1. Ca2IrSi3 in Fmmm: ML-DFT (r2SCAN) product of resistivity and mean free path 20.4 ×10⁻¹⁶ Ω m²
2. MgN3Al2 in Cmmm: ML-DFT (r2SCAN) product of resistivity and mean free path 21.3 ×10⁻¹⁶ Ω m²
3. NiPdAl2 in P-1: ML-DFT (r2SCAN) product of resistivity and mean free path 12.0 ×10⁻¹⁶ Ω m²
4. Ti13S24 in P-1: ML-DFT (r2SCAN) product of resistivity and mean free path 44.0 ×10⁻¹⁶ Ω m²